Estimated by a model fitted to DFT

At the ML-predicted r2SCAN+rVV10 level, Imm2 Cu2SnTe3(101) on P63/mmc Zr(0001) shows an interface separation energy of 2.23 J m-2.

At the ML-predicted r2SCAN+rVV10 level, trigonal Ag$_2$F (10$\bar{1}$0)/cubic CaS (100) (remark: this method failed a lab check: work of separation) shows an interface separation energy of 1.21 J m-2.

At the ML-predicted r2SCAN+rVV10 level, tetragonal CuInS$_2$ (110)/cubic AlAs (100) shows an interface separation energy of 1.2 J m-2.

According to ML-predicted r2SCAN+rVV10, P63/mmc Ru(0001) on R-3m LiCoO2(0001) (remark: this method failed a lab check: work of separation) has an interface separation energy of 0.99 J m-2.

According to ML-predicted r2SCAN+rVV10, cubic Pd$_3$Sn (100)/cubic ZrRh$_3$ (111) has an interface separation energy of 3.84 J m-2.

According to ML-predicted r2SCAN+rVV10, hexagonal CdS (10$\bar{1}$0)/wurtz-stannite AgCd$_2$GaS$_4$ (010) has an interface separation energy of 1.07 J m-2.

At the ML-predicted r2SCAN+rVV10 level, tetragonal HfO$_2$ (001)/cubic Cs$_2$SnCl$_6$ (110) shows an interface separation energy of 0.43 J m-2.

At the ML-predicted r2SCAN+rVV10 level, P-3m1 Zr5Te6(10-10) on Fm-3m Fe3Si(111) shows an interface separation energy of 2.48 J m-2.

According to ML-predicted r2SCAN+rVV10, L21 Co$_2$MnSn (100)/delafossite PtCoO$_2$ (01$\bar{1}$2) has an interface separation energy of 3.08 J m-2.

According to ML-predicted r2SCAN+rVV10, tetragonal Cu$_2$ZnSiTe$_4$ (001)/orthorhombic BiInO$_3$ (110) has an interface separation energy of 0.67 J m-2.

At the ML-predicted r2SCAN+rVV10 level, monoclinic Ti$_8$Se$_3$ (001)/face-centered cubic Ni (100) shows an interface separation energy of 4.26 J m-2.

According to ML-predicted r2SCAN+rVV10, orthorhombic Sr$_2$Sn (001)/monazite-type LaVO$_4$ (010) has an interface separation energy of 0.9 J m-2.

At the ML-predicted r2SCAN+rVV10 level, trigonal HfSe$_2$ (0001)/cubic Rb$_2$Se (111) shows an interface separation energy of 0.25 J m-2.

According to ML-predicted r2SCAN+rVV10, monoclinic ZrTe$_3$ (10$\bar{1}$)/orthorhombic CaZrO$_3$ (100) (remark: this method failed a lab check: work of separation) has an interface separation energy of 0.92 J m-2.

According to ML-predicted r2SCAN+rVV10, rhombohedral BaNiF$_6$ (10$\bar{1}$0)/cubic ZnS (110) has an interface separation energy of 0.27 J m-2.

At the ML-predicted r2SCAN+rVV10 level, hexagonal WS$_2$ (0001)/rhombohedral RbHoSe$_2$ (0001) shows an interface separation energy of 0.23 J m-2.

According to ML-predicted r2SCAN+rVV10, tetragonal V$_8$N (100)/orthorhombic Ag$_2$SeO$_4$ (011) (remark: this method failed a lab check: work of separation) has an interface separation energy of 4.63 J m-2.

At the ML-predicted r2SCAN+rVV10 level, tetragonal Ca$_4$Sb$_2$O (001)/cubic RbI (100) shows an interface separation energy of 0.23 J m-2.

According to ML-predicted r2SCAN+rVV10, tetragonal TiSb$_2$ (101)/hexagonal Pd$_2$Si (10$\bar{1}$0) has an interface separation energy of 2.22 J m-2.

At the ML-predicted r2SCAN+rVV10 level, tetragonal MnPd (001)/orthorhombic CaAg (010) shows an interface separation energy of 2 J m-2.

At the ML-predicted r2SCAN+rVV10 level, cubic ZrC (100)/trigonal MgAl$_2$C$_2$ (10$\bar{1}$1) (remark: this method failed a lab check: work of separation) shows an interface separation energy of 2.28 J m-2.

According to ML-predicted r2SCAN+rVV10, cubic ScPdSb (100)/tetragonal K$_2$UO$_4$ (001) has an interface separation energy of 0.67 J m-2.

According to ML-predicted r2SCAN+rVV10, orthorhombic Pt$_2$Ge$_3$ (001)/cubic LaMg (110) has an interface separation energy of 2.68 J m-2.

According to ML-predicted r2SCAN+rVV10, Mo(110) on Al-ended LiAlO2(101) (γ-LiAlO2 structure) (remark: this method failed a lab check: a work of adhesion's change between two substrates) has a work of interfacial separation per unit area of 2.14 J m-2.

According to ML-predicted r2SCAN+rVV10, tetragonal Zr$_2$Si (001)/monoclinic CuNbO$_3$ (110) (remark: this method failed a lab check: work of separation) has an interface separation energy of 3.25 J m-2.

According to ML-predicted r2SCAN+rVV10, pyrite-type PdAs$_2$ (100)/orthorhombic Rh$_2$S$_3$ (100) (remark: this method failed a lab check: work of separation) has an interface separation energy of 1.64 J m-2.

At the ML-predicted r2SCAN+rVV10 level, fcc Cu (111)/tetragonal HfSiS (001) shows an interface separation energy of 1.09 J m-2.

At the ML-predicted r2SCAN+rVV10 level, tetragonal PdHg (111)/orthorhombic CrSBr (001) (remark: this method failed a lab check: work of separation) shows an interface separation energy of 0.44 J m-2.

According to ML-predicted r2SCAN+rVV10, L12 VRh$_3$ (111)/C15 NdMg$_2$ (111) has an interface separation energy of 3.28 J m-2.

According to ML-predicted r2SCAN+rVV10, C (001) (diamond structure) covered by Sr (111) (remark: this method failed its lab check) has a work of interfacial separation per unit area of 1.99 J m-2.

According to ML-predicted r2SCAN+rVV10, P63mc GaN(0001)A on P42/nmc ZrO2(101) has an interface separation energy of 1.83 J m-2.

According to ML-predicted r2SCAN+rVV10, cubic HoTe (100)/cubic Cu$_3$Au (100) has an interface separation energy of 1.96 J m-2.